crystal & symmetry & case & method & result \\
\hline
Sc2OS2 & C2/m, monoclinic & at 300 K & ML-DFT-r2SCAN & isotopically pure lattice thermal conductivity 7.6 W/(m K) \\
LiY8Lu2AgTe16 & Cm, monoclinic & at 300 K & ML-r2SCAN+rVV10 & isotopically pure lattice thermal conductivity 1.05 W/(m K) \\
GdSn6PSe3S11 & C2/m, monoclinic & at 300 K & ML-r2SCAN+rVV10 & isotopically pure lattice thermal conductivity 0.79 W/(m K) \\
BaMg(TeO3)2 & Pnma & temperature: 300 & ML-DFT-r2SCAN & mean lattice thermal conductivity with one isotope of each element at 300 K by the Boltzmann equation in r2SCAN 1.17 W/(m K) \\
Sr3AlP3 & Pnma, orthorhombic & at 300 K & ML-DFT-r2SCAN & isotopically pure lattice thermal conductivity 2.46 W/(m K) \\
half-Heusler NbRhSn & - & at 300 K & ML-DFT-r2SCAN & isotopically pure lattice thermal conductivity 19.8 W/(m K) \\
Sc2Ga4O9 & P-3c1 & at 300 K & ML-DFT-r2SCAN & isotopically pure lattice thermal conductivity 7.0 W/(m K) \\
SnB2S4 & Cccm, orthorhombic & at 300 K & ML-DFT-r2SCAN & isotopically pure lattice thermal conductivity 2.85 W/(m K) \\
Ca2AsBr & R-3m, rhombohedral & - & ML-r2SCAN+rVV10 & mean lattice thermal conductivity with one isotope of each element at 300 K by the Boltzmann equation in r2SCAN 2.40 W/(m K) \\
AgScS2 & R-3m & at 300 K & ML-DFT-r2SCAN & isotopically pure lattice thermal conductivity 2.63 W/(m K) \\
CdAlSbSe & Pmn21, orthorhombic & - & ML-DFT-r2SCAN & mean lattice thermal conductivity with one isotope of each element at 300 K by the Boltzmann equation in r2SCAN 6.6 W/(m K) \\
Ti3GaCuHg2S10 & Cm, monoclinic & at 300 K & ML-DFT-r2SCAN & isotopically pure lattice thermal conductivity 1.31 W/(m K) \\
KYTe2 & R-3m, rhombohedral & at 300 K & ML-r2SCAN+rVV10 & isotopically pure lattice thermal conductivity 3.5 W/(m K) \\
SiAs2Se5 & P21/c, monoclinic & - & ML-r2SCAN+rVV10 & mean lattice thermal conductivity with one isotope of each element at 300 K by the Boltzmann equation in r2SCAN 0.88 W/(m K) \\
Y2ZrO5 & Cmcm, orthorhombic & at 300 K & ML-DFT-r2SCAN & isotopically pure lattice thermal conductivity 10.6 W/(m K) \\
Sb6BrCl2O6F3 & P2, monoclinic & at 300 K & ML-r2SCAN+rVV10 & isotopically pure lattice thermal conductivity 0.83 W/(m K) \\